Compound; Space group; Theory; Excess of the least direct gap over the band gap by DD-r2SCANH [eV]
Lu2Zn2O5; Pnnm, orthorhombic; ML-DD-r²SCANH with spin-orbit coupling; 0.00
Al5V3Ge2As3P2O30; P1, triclinic; ML-DD-r²SCANH with spin-orbit coupling; 0.02
CsTlZn4GeB2Te8; P-1, triclinic; ML-DD-r²SCANH with spin-orbit coupling; 0.12
V2Mo3O14; P3; ML-DD-r²SCANH with spin-orbit coupling; 0.14
defect chalcopyrite ZnAl2Te4; -; ML-DD-r²SCANH with spin-orbit coupling; 0.10
Mg2InPaO6; R3, rhombohedral; ML-DD-r²SCANH with spin-orbit coupling; 0.10
Ba4MgS5; I4/m; ML-DD-r²SCANH; 0.10
Zn3Sn3P8Pd; P-1; ML-DD-r²SCANH with spin-orbit coupling; 0.10
Mg3Hg3B2Se9; Pmmn, orthorhombic; ML-DD-r²SCANH with spin-orbit coupling; 0.01
MnBrF; Pna21, orthorhombic; ML-DD-r²SCANH with spin-orbit coupling; 0.02
CdHgIn4Se4S4; P-4; ML-DD-r²SCANH with spin-orbit coupling; 0.00
KHS2O7; P21/c, monoclinic; ML-DD-r²SCANH with spin-orbit coupling; 0.01
YGaTe2; R-3m; ML-DD-r²SCANH with spin-orbit coupling; 0.98
ThSnO4; I41/a, tetragonal; ML-DD-r²SCANH with spin-orbit coupling; 0.02
S2TeSb2; P-43m, cubic; ML-DD-r²SCANH with spin-orbit coupling; 0.04
BaGa2B2O7; Cmcm; ML-DD-r²SCANH with spin-orbit coupling; 0.06